Machine-learning estimates, not calculations

La(0001) [P63/mmc] grown on Rh(111) [Fm-3m] by ML-estimated r2SCAN+rVV10 -> work of separation 4.32 J/m²
V3Sn(111) [Pm-3n] grown on Sn(101) [I41/amd] by ML-estimated r2SCAN+rVV10 -> work of separation 2.83 J/m²
Pm-3m MgAu(111) on R-3c Al2O3(0001) by ML-estimated r2SCAN+rVV10 (remark: this method failed a lab check: work of separation) -> work of separation 2.55 J/m²
PdCoO2(01-12) [R-3m] grown on PbZrO3(011) [Pbam] by ML-estimated r2SCAN+rVV10 (remark: this method failed a lab check: work of separation) -> work of separation 1.17 J/m²
P63/mmc Lu(10-10) on Fm-3m AgCl(100) by ML-estimated r2SCAN+rVV10 (remark: this method failed a lab check: work of separation) -> work of separation 2.58 J/m²
CdSe(100) [F-43m] grown on CuGaO2(01-12) [R-3m] by ML-estimated r2SCAN+rVV10 -> work of separation 0.64 J/m²
LuMg(100) [Pm-3m] grown on InN(10-10) [P63mc] by ML-estimated r2SCAN+rVV10 (remark: this method failed a lab check: work of separation) -> work of separation 4.1 J/m²
Cmcm Fe3Al2Si4(010) on Pm-3m SrMg(110) by ML-estimated r2SCAN+rVV10 -> work of separation 2.17 J/m²
LiCoO2(0001) [R-3m] grown on Na2PtO2(011) [Immm] by ML-estimated r2SCAN+rVV10 -> work of separation 1.72 J/m²
ErMg(111) [Pm-3m] grown on InSb(111)A [F-43m] by ML-estimated r2SCAN+rVV10 (remark: this method failed a lab check: work of separation) -> work of separation 2.26 J/m²
Fm-3m SrF2(111) on Fm-3m Tl2PtCl6(111) by ML-estimated r2SCAN+rVV10 -> work of separation 0.32 J/m²
I41/amd TaBO4(100) on Cmcm KCuO2(110) by ML-estimated r2SCAN+rVV10 -> work of separation 0.46 J/m²
TaN(11-20) [P-6m2] grown on LiPb(10-11) [R-3m] by ML-estimated r2SCAN+rVV10 -> work of separation 2.37 J/m²
P6/mmm TaB2(10-11) on P42/mnm GeO2(110) by ML-estimated r2SCAN+rVV10 (remark: this method failed a lab check: work of separation) -> work of separation 1.24 J/m²
CdTe(111)A [F-43m] grown on NiCl2(0001) [R-3m] by ML-estimated r2SCAN+rVV10 -> work of separation 0.26 J/m²
Mg(0001)/zircon-type ScPO4(100) interface by ML-estimated r2SCAN+rVV10 (remark: this method failed a lab check: a work of adhesion's change between two substrates) -> work of separation 0.63 J/m²